Estimates, from a fitted model

Columns: ML-estimated H_V [GPa]; ML-estimated formation enthalpy [eV/atom]
Ag2.1Mg0.612Cd0.408Ge0.77Si0.2Se4: 1.89 -0.47
Ni$_{2.97}$Co$_{0.03}$P: 7.2 -0.51
Gd$_{2.7}$Dy$_{0.3}$Y$_{5}$O$_{12}$: 8.2 -3.88
Al$_{2}$Mg$_{3}$O$_{18}$Si$_{6}$ (P6/mcc, No. 192): 11.8 -3.24
GdHgS$_{3}$Sr: 1.97 -1.81
CoCrPdPt: 2.73 -0.14
Cl$_{6}$Mn$_{23}$: 3.83 -0.45
ZrB: 20.3 -0.84